Estimates for ideal, clean interfaces

Q: What does ML-predicted r²SCAN+rVV10 give for the tetragonal NbPd3 (001)/body-centered tetragonal Pa (110) interface?
A: The work per unit area to separate the interface into two free surfaces is 4.3 J/m².

Q: What does ML-predicted r²SCAN+rVV10 give for the tetragonal Zr2Ni (101)/CsCl-type YbPd (111) interface?
A: The work per unit area to separate the interface into two free surfaces is 3.2 J/m².

Q: What does ML-predicted r²SCAN+rVV10 give for P63/mmc Zr(0001) on Pm-3m NdCd(111)?
A: The work per unit area to separate the interface into two free surfaces is 2.7 J/m².

Q: What does ML-predicted r²SCAN+rVV10 give for the γ-Ni (110)/tetragonal YPO4 (110) interface (remark: this method failed a lab check: work of separation)?
A: The work per unit area to separate the interface into two free surfaces is 1 J/m².

Task: estimate the ML-predicted r²SCAN+rVV10 result for the trigonal SiTe2 (0001)/cubic BAs (111)B interface (remark: this method failed a lab check: work of separation).
Answer: work per unit area to separate the interface into two free surfaces 1 J/m²

Q: What does ML-predicted r²SCAN+rVV10 give for the rhombohedral BiI3 (0001)/monoclinic YNbO4 (22-1) interface?
A: The work per unit area to separate the interface into two free surfaces is 0.3 J/m².

Task: estimate the ML-predicted r²SCAN+rVV10 result for P-3m1 Sm2O2S(01-11) on Fm-3m ZrO2(111).
Answer: work per unit area to separate the interface into two free surfaces 1.2 J/m²

Task: estimate the ML-predicted r²SCAN+rVV10 result for the C40-type VSi2 (0001)–Zr (0001) interface (remark: this method has passed no lab check, and failed one on pairs that react).
Answer: reversible work per unit area to separate the interface into two free surfaces 4 J/m²

Q: What does ML-predicted r²SCAN+rVV10 give for C2/m Ni3Sn4(100) on P-421c Pd4S(110)?
A: The work per unit area to separate the interface into two free surfaces is 3.2 J/m².

Task: estimate the ML-predicted r²SCAN+rVV10 result for Fd-3m La2Sn2O7(100) on I4/mmm Ba4Sb2O(001).
Answer: work per unit area to separate the interface into two free surfaces 2.5 J/m²

Task: estimate the ML-predicted r²SCAN+rVV10 result for the rutile-type RuO2 (100)–CuAu (101) interface (remark: this method has passed no lab check, and failed one on pairs that react).
Answer: reversible work per unit area to separate the interface into two free surfaces 1.4 J/m²

Task: estimate the ML-predicted r²SCAN+rVV10 result for the C40-type TaSi2 (0001)–Os (0001) interface (remark: this method has passed no lab check, and failed one on pairs that react).
Answer: reversible work per unit area to separate the interface into two free surfaces 4.8 J/m²

Q: What does ML-predicted r²SCAN+rVV10 give for the cubic Ir3Ge7 (100)/tetragonal PrOCl (001) interface (remark: this method failed a lab check: work of separation)?
A: The work per unit area to separate the interface into two free surfaces is 0.4 J/m².

Q: What does ML-predicted r²SCAN+rVV10 give for the fluorite-type ThO2 (110)–CuZn (110) interface (remark: this method failed a lab check: a work of adhesion's change between two substrates)?
A: The reversible work per unit area to separate the interface into two free surfaces is 1 J/m².

Q: What does ML-predicted r²SCAN+rVV10 give for Cmcm SrSn(010) on P-3m1 HfTe2(0001)?
A: The work per unit area to separate the interface into two free surfaces is 0.8 J/m².

Q: What does ML-predicted r²SCAN+rVV10 give for P-31c Ti6O(0001) on Pm-3m TiRu(110)?
A: The work per unit area to separate the interface into two free surfaces is 4.8 J/m².

Q: What does ML-predicted r²SCAN+rVV10 give for the scheelite-type SrZnF4 (001)/hexagonal GaN (11-20) interface?
A: The work per unit area to separate the interface into two free surfaces is 2 J/m².

Task: estimate the ML-predicted r²SCAN+rVV10 result for the cementite-type Cr3C (001)/hexagonal Dy (0001) interface.
Answer: work per unit area to separate the interface into two free surfaces 3.9 J/m²

Task: estimate the ML-predicted r²SCAN+rVV10 result for the rock-salt ThGe (100)/hexagonal NbN (10-10) interface.
Answer: work per unit area to separate the interface into two free surfaces 1.9 J/m²

Task: estimate the ML-predicted r²SCAN+rVV10 result for the cubic Mo3Ge (100)/cubic TbHg (100) interface.
Answer: work per unit area to separate the interface into two free surfaces 3.3 J/m²

Task: estimate the ML-predicted r²SCAN+rVV10 result for the C11b TaNi2 (001)/orthorhombic KAs (010) interface (remark: this method failed a lab check: work of separation).
Answer: work per unit area to separate the interface into two free surfaces 1.4 J/m²

Q: What does ML-predicted r²SCAN+rVV10 give for the Co2Si-type Ni2Ge (001)/cubic ZrIr3 (100) interface?
A: The work per unit area to separate the interface into two free surfaces is 4.5 J/m².

Q: What does ML-predicted r²SCAN+rVV10 give for the cubic Ir (110)/cubic InSb (100) interface (remark: this method failed a lab check: work of separation)?
A: The work per unit area to separate the interface into two free surfaces is 3.3 J/m².

Q: What does ML-predicted r²SCAN+rVV10 give for the orthorhombic AgCu2PS4 (010)/scheelite-type CaZnF4 (101) interface?
A: The work per unit area to separate the interface into two free surfaces is 0.5 J/m².

Task: estimate the ML-predicted r²SCAN+rVV10 result for the layered perovskite Ca3Ti2O7 (110)/tetragonal BaCu2O2 (100) interface.
Answer: work per unit area to separate the interface into two free surfaces 1.3 J/m²

Q: What does ML-predicted r²SCAN+rVV10 give for the hexagonal Ru2B3 (10-12)/tetragonal TiAl (001) interface?
A: The work per unit area to separate the interface into two free surfaces is 5.9 J/m².

Q: What does ML-predicted r²SCAN+rVV10 give for the FeSi-type CoSi (001)–Pd (111) interface (remark: this method has passed no lab check, and failed one on pairs that react)?
A: The reversible work per unit area to separate the interface into two free surfaces is 3.8 J/m².

Q: What does ML-predicted r²SCAN+rVV10 give for C2/m Pt3Si(11-1) on P63/mmc NiSb(10-10)?
A: The work per unit area to separate the interface into two free surfaces is 2.4 J/m².

Task: estimate the ML-predicted r²SCAN+rVV10 result for the tetragonal TiGa3 (101)/tetragonal TiAl3 (101) interface.
Answer: work per unit area to separate the interface into two free surfaces 4 J/m²

Task: estimate the ML-predicted r²SCAN+rVV10 result for the tetragonal RuIn3 (001)/cubic KCl (100) interface.
Answer: work per unit area to separate the interface into two free surfaces 0.3 J/m²

Task: estimate the ML-predicted r²SCAN+rVV10 result for the hexagonal YCu5 (10-10)/orthorhombic VB (010) interface.
Answer: work per unit area to separate the interface into two free surfaces 3.8 J/m²

Task: estimate the ML-predicted r²SCAN+rVV10 result for Pnma SrSnO3(010) on Fd-3m ZnCr2O4(100).
Answer: work per unit area to separate the interface into two free surfaces 2.4 J/m²